Output of a DFT surrogate for materials that may not exist.

Compound  Symmetry  Case  Functional  Remark  (0/-) level relative to the valence band maximum [eV]
YSc2N3  P-3m1  substitutional calcium on the yttrium site  ML-HSE06  further charges may be stable  0.0